Estimates, from a fitted model

Columns: ML-estimated bulk modulus K [GPa]; ML-estimated melting temperature [K]; ML-estimated modulus of elasticity [GPa]; ML-estimated linear coefficient of thermal expansion [ppm/°C]
Cr2Er2EuO12Sn2, 175 2100 210 6.1
NdMnAsO0.81F0.19, 76 1700 100 12.9
Al2Co2Nd2O13Sr4, 138 1900 190 10.7
TaI5, 11.2 660 18 31.1
Na1.88Rb0.12ZnSiO4, 76 1500 90 12.6
CoCl1.2Br0.8, 21.3 800 26 21.2
Sc0.02Zr0.98Mo2, 202 2400 180 5.6
NW2, 382 2600 380 6.2
CaP6, 40.9 1000 64 11.0
YCu2Ge2, 101 1500 140 14.4
EuO4Tb2, 124 2300 160 9.5
Ce6Cs5, 6.9 690 10 29.6
LuTe12 (Fm-3m, No. 225), 27.3 790 39 18.2
Cl6FeMg2, 25.6 890 37 20.8
CeSeY5, 45.2 1500 64 12.0
Ni2O4Ti, 184 2000 200 9.7
Ba2H8Si, 30.7 850 44 17.9
Ga3Ge3N7, 175 1800 260 4.0
DySe2, 81 1800 100 14.3
BaCrBi2, 39.4 1200 50 15.9
Rb1.25Na0.75MgSi2O6, 65 1400 100 13.6
CdGd2S4, 72 1700 62 7.2
Eu3Rh8Si6, 152 1900 200 9.4
Ta2VSe4, 93 1700 120 11.2
Bi6S11Zn2, 42.8 1100 52 13.1
H4Rh4BrNO6, 99 1100 110 12.2
IrAg4, 133 1200 120 14.0
SiTa4S8, 94 1800 130 10.4
SbZr, 95 2000 140 10.5
IrMo2, 311 2400 330 7.1
GdFeO4, 135 1600 170 8.3
Pt0.49Ni0.51O, 221 1800 190 7.4